Task: estimate the ML-DFT-HSE06 result for Rb2GeI2Cl2 [I4/mmm].
Answer: estimated SOC-corrected minimum direct gap 2.0 eV

Q: What does ML-r2SCAN+rVV10 give for CsCeCuTe3 [Cmcm]?
A: The estimated SOC-corrected minimum direct gap is 0.5 eV.